{"formula": "tetragonal Na2SrSnS4", "sg": "I-42m", "case": "absolute temperature 300 K", "xc": "ML-r²SCAN", "coherences' conductivity κC as a percentage of total lattice thermal conductivity": 20.7}
{"formula": "orthorhombic KLi2BS3", "sg": "Pnma", "case": "absolute temperature 300 K", "xc": "ML-r²SCAN", "coherences' conductivity κC as a percentage of total lattice thermal conductivity": 41.1}
{"formula": "Be2Al2O5", "sg": "Fmmm", "case": "at 300 K", "xc": "ML-r²SCAN", "coherences' conductivity κC as a percentage of total lattice thermal conductivity": 3.4}
{"formula": "orthorhombic CuNiPtO3", "sg": "Fmmm", "case": "absolute temperature 300 K", "xc": "ML-r²SCAN", "coherences' conductivity κC as a percentage of total lattice thermal conductivity": 0.9}
{"formula": "monoclinic AgGdF4", "sg": "P21/c", "case": "absolute temperature 300 K", "xc": "ML-r2SCAN+U", "coherences' conductivity κC as a percentage of total lattice thermal conductivity": 35.8}
{"formula": "triclinic Ba2YbSbO6", "sg": "P-1", "case": "absolute temperature 300 K", "xc": "ML-r2SCAN+U", "coherences' conductivity κC as a percentage of total lattice thermal conductivity": 14.1}
{"formula": "Bi2Se2S", "sg": "R3m", "case": "at 300 K", "xc": "ML-r2SCAN+rVV10", "coherences' conductivity κC as a percentage of total lattice thermal conductivity": 7.9}
{"formula": "orthorhombic TiGeO3", "sg": "Cmc21", "case": "absolute temperature 300 K", "xc": "ML-r2SCAN+U", "coherences' conductivity κC as a percentage of total lattice thermal conductivity": 6.0}
{"formula": "monoclinic ZnGeSbP", "sg": "Cc", "case": "absolute temperature 300 K", "xc": "ML-r2SCAN+rVV10", "coherences' conductivity κC as a percentage of total lattice thermal conductivity": 0.4}
{"formula": "monoclinic Rb3Sr3AlTe3As2O8", "sg": "C2/m", "case": "absolute temperature 300 K", "xc": "ML-r²SCAN", "coherences' conductivity κC as a percentage of total lattice thermal conductivity": 21.8}
{"formula": "monoclinic Ba2CePO6", "sg": "C2/m", "case": "absolute temperature 300 K", "xc": "ML-r2SCAN+U", "coherences' conductivity κC as a percentage of total lattice thermal conductivity": 15.2}
{"formula": "orthorhombic LiBa2NH2", "sg": "Pnma", "case": "absolute temperature 300 K", "xc": "ML-r²SCAN", "coherences' conductivity κC as a percentage of total lattice thermal conductivity": 11.7}
{"formula": "rhombohedral Sc6WO12", "sg": "R-3", "case": "absolute temperature 300 K", "xc": "ML-r²SCAN", "coherences' conductivity κC as a percentage of total lattice thermal conductivity": 13.4}
{"formula": "orthorhombic CsScCdTe3", "sg": "Cmcm", "case": "absolute temperature 300 K", "xc": "ML-r2SCAN+rVV10", "coherences' conductivity κC as a percentage of total lattice thermal conductivity": 8.1}
{"formula": "monoclinic CaSi2O5", "sg": "C2/c", "case": "absolute temperature 300 K", "xc": "ML-r²SCAN", "coherences' conductivity κC as a percentage of total lattice thermal conductivity": 5.7}
{"formula": "Li2SrZrS4", "sg": "I-42m", "case": "at 300 K", "xc": "ML-r²SCAN", "coherences' conductivity κC as a percentage of total lattice thermal conductivity": 9.8}
{"formula": "monoclinic Ca2Ti2GeO8", "sg": "C2/m", "case": "absolute temperature 300 K", "xc": "ML-r²SCAN", "coherences' conductivity κC as a percentage of total lattice thermal conductivity": 12.9}
{"formula": "orthorhombic YHgInS4", "sg": "Imma", "case": "absolute temperature 300 K", "xc": "ML-r²SCAN", "coherences' conductivity κC as a percentage of total lattice thermal conductivity": 14.6}
{"formula": "trigonal InGaWO6", "sg": "P-31c", "case": "absolute temperature 300 K", "xc": "ML-r²SCAN", "coherences' conductivity κC as a percentage of total lattice thermal conductivity": 7.0}
{"formula": "tetragonal AgBe2AlO4", "sg": "I-42m", "case": "absolute temperature 300 K", "xc": "ML-r²SCAN", "coherences' conductivity κC as a percentage of total lattice thermal conductivity": 2.1}
{"formula": "AgAlS2", "sg": "R3c", "case": "at 300 K", "xc": "ML-r²SCAN", "coherences' conductivity κC as a percentage of total lattice thermal conductivity": 17.1}
{"formula": "ZrSe2S6", "sg": "P42/m", "case": "at 300 K", "xc": "ML-r²SCAN", "coherences' conductivity κC as a percentage of total lattice thermal conductivity": 14.0}
{"formula": "tetragonal RhAsS4", "sg": "I41/acd", "case": "absolute temperature 300 K", "xc": "ML-r²SCAN", "coherences' conductivity κC as a percentage of total lattice thermal conductivity": 3.9}
{"formula": "hexagonal Ba3AlN3", "sg": "P63/m", "case": "absolute temperature 300 K", "xc": "ML-r²SCAN", "coherences' conductivity κC as a percentage of total lattice thermal conductivity": 8.4}